# Surrogate-model predictions for materials that may not exist

| crystal | symmetry | functional | interband imaginary permittivity ε″ at 5 eV |
|---|---|---|---|
| hexagonal Er$_{6}$FeSb$_{2}$ | P$\bar{6}$2m | ML-r2SCAN+rVV10 | 8.28 |
| HfIn5Sb4Au6 | C2/m | ML-r2SCAN+rVV10 | 5.35 |
| Ti2PuSe | R3m | ML-r2SCAN | 8.37 |
| orthorhombic Ba$_{7}$Nb$_{3}$O$_{2}$ | Cmcm | ML-r2SCAN+rVV10 | 3.09 |
| orthorhombic Ge$_{4}$Mg$_{3}$Ni$_{4}$ | Immm | ML-r2SCAN | 8.8 |
| orthorhombic Ga$_{4}$PdRhSc$_{2}$ | Amm2 | ML-r2SCAN | 9.2 |
| tetragonal Ca$_{4}$ScSe$_{5}$ | I4/mmm | ML-r2SCAN+rVV10 | 6.87 |
| Hf2PtAl3 | P4mm | ML-r2SCAN | 10.6 |
| rhombohedral CrNiSc$_{2}$ | R3m | ML-r2SCAN+rVV10 | 6.91 |
| tetragonal P$_{2}$Ru$_{2}$Ti | I4/mmm | ML-r2SCAN | 10.2 |
| OsCrMnAl | P3m1 | ML-r2SCAN | 10.0 |
| hexagonal Ag$_{5}$CuMg$_{7}$Y | P$\bar{6}$m2 | ML-r2SCAN | 2.85 |
| monoclinic HfIrMo$_{4}$Zr$_{11}$ | C2/m | ML-r2SCAN | 10.8 |
| orthorhombic Al$_{5}$Hf$_{3}$ | Cmcm | ML-r2SCAN | 11.6 |
| monoclinic CoIrLa$_{3}$Rh$_{2}$Y$_{3}$ | P2$_{1}$/m | ML-r2SCAN | 7.26 |
| tetragonal Cr$_{2}$Si$_{10}$Ti$_{9}$Zr$_{3}$ | P4mm | ML-r2SCAN | 10.6 |